# A fitted model's guesses for real and hypothetical materials

amorphous Co74P15C11
functional: ML-DFT-r2SCAN
remark: a learned potential made the glass; the modulus is about 15% above a fully relaxed glass's
elastic modulus (E): 166 GPa

amorphous Ge16Se54Al30
functional: ML-r²SCAN+rVV10
remark: a learned potential made the glass
elastic modulus (E): 36.6 GPa

Co-Zr-Fe glass (4 at.% Zr and 4 at.% Fe, balance Co)
functional: ML-DFT-r2SCAN
remark: a learned potential made the glass; the modulus is about 15% above a fully relaxed glass's
elastic modulus (E): 156 GPa

amorphous Nb52Sr48 oxynitride with 46% N
functional: ML-r²SCAN+rVV10
remark: a learned potential made the glass
elastic modulus (E): 70 GPa

Se-Ge-In glass (15 at.% Ge and 5 at.% In, balance Se)
functional: ML-r²SCAN+rVV10
remark: a learned potential made the glass
elastic modulus (E): 14.4 GPa

amorphous Si82Mg12Ti6 oxide
functional: ML-r²SCAN+rVV10
remark: a learned potential made the glass
elastic modulus (E): 69 GPa

Te-Ga-As-Ge glass (8 at.% Ga, 4 at.% As and 3 at.% Ge, balance Te)
functional: ML-r²SCAN+rVV10
remark: a learned potential made the glass
elastic modulus (E): 19.9 GPa

B₀.₆₃₉C₀.₂₂₂N₀.₁₃₉:H glass (28 at.% H, density 1.783 g/cm³)
functional: ML-r²SCAN+rVV10
remark: a learned potential made the glass
elastic modulus (E): 132 GPa

barium titanium zinc oxide glass (Ba₀.₄₇Ti₀.₂₉Zn₀.₂₄O₁.₂₉)
functional: ML-r²SCAN+rVV10
remark: a learned potential made the glass
elastic modulus (E): 55 GPa

amorphous Al30As31Sr25Sb14
functional: ML-r²SCAN+rVV10
remark: a learned potential made the glass
elastic modulus (E): 47.2 GPa

amorphous Al39Zn37In24 oxide
functional: ML-r²SCAN+rVV10
remark: a learned potential made the glass
elastic modulus (E): 111 GPa

yttrium hafnium oxide glass (Y₀.₅₈Hf₀.₄₂O₁.₇₁)
functional: ML-r²SCAN+rVV10
remark: a learned potential made the glass
elastic modulus (E): 127 GPa

C:H glass (15 at.% H, density 3.035 g/cm³)
functional: ML-r²SCAN+rVV10
remark: a learned potential made the glass
elastic modulus (E): 675 GPa

Co-Ta-Cu glass (39 at.% Ta and 9 at.% Cu, balance Co)
functional: ML-DFT-r2SCAN
remark: a learned potential made the glass; the modulus is about 15% above a fully relaxed glass's
elastic modulus (E): 156 GPa

Sb-Te-As glass (35 at.% Te and 7 at.% As, balance Sb)
functional: ML-r²SCAN+rVV10
remark: a learned potential made the glass
elastic modulus (E): 25.8 GPa

SiB₁.₀₈₃ glass (density 2.346 g/cm³)
functional: ML-r²SCAN+rVV10
remark: a learned potential made the glass
elastic modulus (E): 163 GPa

amorphous Y42Hf33Zr25 oxide
functional: ML-r²SCAN+rVV10
remark: a learned potential made the glass
elastic modulus (E): 131 GPa

aluminum titanium silicon oxide glass (Al₀.₅₉Ti₀.₃₅Si₀.₀₆O₁.₇₀₅)
functional: ML-r²SCAN+rVV10
remark: a learned potential made the glass
elastic modulus (E): 140 GPa

PSrON glass (33.6 at.% P, 2.5 at.% Sr, 18.5 at.% O and 45.3 at.% N)
functional: ML-r²SCAN+rVV10
remark: a learned potential made the glass
elastic modulus (E): 134 GPa

W-Y-Ni glass (18 at.% Y and 8 at.% Ni, balance W)
functional: ML-DFT-r2SCAN
remark: a learned potential made the glass; the modulus is about 15% above a fully relaxed glass's
elastic modulus (E): 127 GPa

amorphous Sn79Sb14Mg7 oxide
functional: ML-r²SCAN+rVV10
remark: a learned potential made the glass
elastic modulus (E): 124 GPa

amorphous Si67Al24Zr9 oxynitride with 38% N
functional: ML-r²SCAN+rVV10
remark: a learned potential made the glass
elastic modulus (E): 146 GPa

B:H glass (41 at.% H, density 1.685 g/cm³)
functional: ML-r²SCAN+rVV10
remark: a learned potential made the glass
elastic modulus (E): 122 GPa

silicon zinc gallium oxide glass (Si₀.₅₈Zn₀.₂₆Ga₀.₁₆O₁.₆₆)
functional: ML-r²SCAN+rVV10
remark: a learned potential made the glass
elastic modulus (E): 68 GPa